Neural-network predictions.

[ML-r²SCAN with HSE06's shift] B2O3-La2O3-Nb2O5 glass (molar ratio 50:31:19) (remark: a learned potential made the glass; this method failed a lab check): predicted Tauc gap = 4.7 eV
[ML-r²SCAN with HSE06's shift] amorphous Ba63La37 oxide (remark: a learned potential made the glass; this method failed a lab check): predicted Tauc gap = 3.9 eV
[ML-r²SCAN with HSE06's shift] B0.76Si0.24O0.9N0.48 glass (remark: a learned potential made the glass; this method failed a lab check): predicted Tauc gap = 5.3 eV
[ML-r²SCAN with HSE06's shift] amorphous Mg22Zr71Se7 (remark: a learned potential made the glass; this method failed a lab check): predicted Tauc gap = 2.5 eV
[ML-r²SCAN with HSE06's shift] GeO2-Al2O3-TiO2 glass (molar ratio 48.2:17.6:34.1) (remark: a learned potential made the glass; this method failed a lab check): predicted Tauc gap = 4.5 eV
[ML-r²SCAN with HSE06's shift] GeO2-BaO-TiO2-Bi2O3 glass (molar ratio 71.1:17.5:8.2:3.1) (remark: a learned potential made the glass; this method failed a lab check): predicted Tauc gap = 4.5 eV
[ML-r²SCAN with HSE06's shift] amorphous Sn51La26W15Ca8 oxide (remark: a learned potential made the glass; this method failed a lab check): predicted Tauc gap = 3.8 eV
[ML-r²SCAN with HSE06's shift] Y2O3-ZrO2 glass (molar ratio 53.8:46.2) (remark: a learned potential made the glass; this method failed a lab check): predicted Tauc gap = 5.3 eV
[ML-r²SCAN with HSE06's shift] amorphous Al40Y39Sr21 oxynitride with 50% N (remark: a learned potential made the glass; this method failed a lab check): predicted Tauc gap = 3.3 eV
[ML-r²SCAN with HSE06's shift] TiO2-MgO glass (molar ratio 55:45) (remark: a learned potential made the glass; this method failed a lab check): predicted Tauc gap = 4.3 eV
[ML-r²SCAN with HSE06's shift] ZrO2-Al2O3 glass (molar ratio 74.2:25.8) (remark: a learned potential made the glass; this method failed a lab check): predicted Tauc gap = 5.3 eV
[ML-r²SCAN with HSE06's shift] Ta2O5-ZrO2 glass (31.9 mol% ZrO2, balance Ta2O5) (remark: a learned potential made the glass; this method failed a lab check): predicted Tauc gap = 4.7 eV
[ML-r²SCAN with HSE06's shift] SiO2-Al2O3-MgO-ZnO glass (molar ratio 67.1:15.6:10.4:6.9) (remark: a learned potential made the glass; this method failed a lab check): predicted Tauc gap = 5.8 eV
[ML-r²SCAN with HSE06's shift] Se75Ti25 glass (remark: a learned potential made the glass; this method failed a lab check): predicted Tauc gap = 1.5 eV
[ML-r²SCAN with HSE06's shift] amorphous Si78Mo13Al9 oxide (remark: a learned potential made the glass; this method failed a lab check): predicted Tauc gap = 4.6 eV
[ML-r²SCAN with HSE06's shift] W41S30Ge17Sb12 glass (remark: a learned potential made the glass; this method failed a lab check): predicted Tauc gap = 1.9 eV
[ML-r²SCAN with HSE06's shift] Te40Se32Ge25Sb3 glass (remark: a learned potential made the glass; this method failed a lab check): predicted Tauc gap = 0.9 eV
[ML-r²SCAN with HSE06's shift] Te62Ga16Sb15Se7 glass (remark: a learned potential made the glass; this method failed a lab check): predicted Tauc gap = 0.7 eV
[ML-r²SCAN with HSE06's shift] Al0.62Si0.38O1.09N0.4 glass (remark: a learned potential made the glass; this method failed a lab check): predicted Tauc gap = 5.3 eV
[ML-r²SCAN with HSE06's shift] amorphous silicon boron strontium oxynitride (B/(Si+B+Sr) = 0.16, Sr/(Si+B+Sr) = 0.14, N/(N+O) = 0.23) (remark: a learned potential made the glass; this method failed a lab check): predicted Tauc gap = 5.6 eV
[ML-r²SCAN with HSE06's shift] Nb2O5-TeO2-ZrO2 glass (molar ratio 31.6:39.5:28.9) (remark: a learned potential made the glass; this method failed a lab check): predicted Tauc gap = 3.9 eV
[ML-r²SCAN with HSE06's shift] ZrO2-Ta2O5-Nb2O5 glass (molar ratio 74.2:18.9:6.9) (remark: a learned potential made the glass; this method failed a lab check): predicted Tauc gap = 4.6 eV
[ML-r²SCAN with HSE06's shift] HfO2-PbO-TiO2-Ga2O3 glass (molar ratio 48.9:23.9:18.5:8.7) (remark: a learned potential made the glass; this method failed a lab check): predicted Tauc gap = 3.8 eV
[ML-r²SCAN with HSE06's shift] amorphous N73Mg16Y11 oxide (remark: a learned potential made the glass; this method failed a lab check): predicted Tauc gap = 4.7 eV
[ML-r²SCAN with HSE06's shift] SiO2/Ta2O5-doped Al2O3 glass (14.8 mol% SiO2 and 6.5 mol% Ta2O5) (remark: a learned potential made the glass; this method failed a lab check): predicted Tauc gap = 5.5 eV
[ML-r²SCAN with HSE06's shift] amorphous Al90Sc10 oxynitride with 21% N (remark: a learned potential made the glass; this method failed a lab check): predicted Tauc gap = 4.9 eV
[ML-r²SCAN with HSE06's shift] Lu2O3-doped Ta2O5 glass (8 mol% Lu2O3) (remark: a learned potential made the glass; this method failed a lab check): predicted Tauc gap = 4.7 eV
[ML-r²SCAN with HSE06's shift] Se60As22Ge11Sn7 glass (remark: a learned potential made the glass; this method failed a lab check): predicted Tauc gap = 1.5 eV
[ML-r²SCAN with HSE06's shift] amorphous silicon yttrium oxynitride (Y/(Si+Y) = 0.16, N/(N+O) = 0.28) (remark: a learned potential made the glass; this method failed a lab check): predicted Tauc gap = 5.2 eV
[ML-r²SCAN with HSE06's shift] SiO2-Al2O3 glass (molar ratio 66.7:33.3) (remark: a learned potential made the glass; this method failed a lab check): predicted Tauc gap = 6.3 eV
[ML-r²SCAN with HSE06's shift] amorphous Zr59Sc41 oxide (remark: a learned potential made the glass; this method failed a lab check): predicted Tauc gap = 5.2 eV
[ML-r²SCAN with HSE06's shift] Si0.62Al0.38O1.16N0.43 glass (remark: a learned potential made the glass; this method failed a lab check): predicted Tauc gap = 5.6 eV